monolayer BiOCl on Cr(100) by ML-r²SCAN+rVV10 with HSE06 band edges (remark: this method failed a lab check) → Schottky barrier Φn -0.39 eV
amorphous Sn₂₄.₆Mg₈.₅Ga₃.₇O₆₃.₂ by ML-r²SCAN+rVV10 (remark: a learned potential made the glass) → Young's modulus (Y) 130 GPa
amorphous Mg₂₄Si₁₂Ti₅.₄O₅₈.₇ by ML-r²SCAN (remark: a learned potential made the glass) → predicted Eg including tail states 3.40 eV
Fm-3m Al(100) on Pm-3m Pd3Sn(100), fit 2 by ML-r²SCAN+rVV10 (remark: this method failed a lab check) → work of separation 4.72 J/m2
Rh3 Y2 Zn1 in P6₃/mmc by ML-r²SCAN → predicted energy gap 0.00 eV
Mg9Al5Zn6Co40 in R3m, (02-21) surface by ML-r²SCAN → E_surf 1.92 J/m2
Ge1 Sn4 Te7 in P-3m1 by ML-r²SCAN+rVV10 → E_f -0.18 eV atom⁻¹
C1 Mg1 Y3 in Pmmm by ML-r²SCAN → predicted energy gap 0.00 eV
S6 Sb2 Si1 in P-4, V(Sb) defect, in the growth that favours it most by ML-r²SCAN+rVV10 with HSE06 band edges (remark: further charges may be stable) → energy of defect formation with the Fermi level at the gap centre 1.04 eV
PbMg2F6 in P4/mmm by ML-HSE06 → predicted energy gap 6.42 eV
amorphous Zr₃₃.₆La₃.₃O₄₄.₈N₁₈.₃ by ML-r²SCAN+rVV10 (remark: a learned potential made the glass) → formation energy per atom (E_form) -3.06 eV atom⁻¹
Fe8 Rh1 V8 Zn1 in P3 by ML-r²SCAN → bulk elastic modulus 142 GPa